{"compound": "Ba3Au2Os2", "space_group": "Immm", "method": "ML-DFT (r2SCAN)", "real part of the dielectric constant at a wavelength of 633 nm": 3}
{"compound": "Sc4ZnAuAl2", "space_group": "R-3m", "method": "ML-DFT (r2SCAN)", "remark": "probably metallic, and in good metals electrons carry most of the heat", "minimum lattice contribution to the thermal conductivity [W m-1 K-1]": 0.9}
{"compound": "Ba3(ErO3)2", "space_group": "C2/m", "method": "ML-r2SCAN shifted to the HSE06 gap", "double refraction at long wavelengths": 0.04}
{"compound": "Ti2VFe2Si8Rh23", "space_group": "P4/mmm", "method": "ML-DFT-PBEsol", "magnitude of the spin polarisation of the Fermi-level density of states [%]": 0}